Task: estimate the ML model of a dielectric-dependent hybrid with spin–orbit coupling result for the LaScO3/KNb0.25Sb0.75O3 heterojunction on a (001) KTaO3 substrate (remark: this method failed a lab check).
Answer: valence band offset ΔE_v (positive if lower in KNb0.25Sb0.75O3) 0.44 eV

Q: What does ML-HSE06 with spin–orbit coupling give for the GaSb/In0.1875Al0.625Ga0.1875As0.1875Sb0.8125 heterojunction on a (001) InAs substrate (remark: this method failed a lab check)?
A: The valence band offset ΔE_v (positive if lower in In0.1875Al0.625Ga0.1875As0.1875Sb0.8125) is 0.35 eV.

Task: estimate the ML-r2SCAN with HSE06 band edges result for an Y contact to diamond (001) (remark: this method failed a lab check).
Answer: barrier height Φ_Bn 4.33 eV

Q: What does ML-r²SCAN give for CdGaPS (Pca2_1, #29)?
A: The optical dielectric constant calculated with r2SCAN is 7.18.